Al₂Pd (space group #225) / ML-r2SCAN / room-temperature resistivity: 6 μΩ cm
monolayer InSe on Sb(01-12) / ML-r²SCAN+rVV10 / work of adhesion W_adh for rigid separation: 0.3 J/m^2
FePbF₅ (space group #14), neutral Fe vacancy (V_Fe), iron-rich environment / ML-r²SCAN+U / defect formation enthalpy ΔH_f: 9.8 eV
Ag₃TeSe₃ (space group #11) / ML-r2SCAN / ΔH_f: 0.0 eV atom⁻¹
a-HfSiO₄ with a crystalline MoN overlayer, interfacial oxygen 4.5 nm⁻² / ML-r2SCAN (remark: a learned potential made the glass) / work of adhesion W_ad for rigid separation: 2.2 J/m^2
V₅La₃Sr₉O₂₁ (space group #8) / ML-r²SCAN+rVV10 / ΔH_f: -3.1 eV atom⁻¹
a-Sc₀.₆Hf₀.₄O₁.₂₄N₀.₃₁/Ge₇Sn interface / ML-r²SCAN with hybrid band edges (remark: a learned potential made the glass; this method failed a lab check) / conduction band discontinuity (insulator relative to the semiconductor): 2.7 eV
a-SiO₂ with a Sr₃W overlayer / ML-r2SCAN (remark: a learned potential made the glass; this method failed a lab check) / effective metal work function: 2.9 eV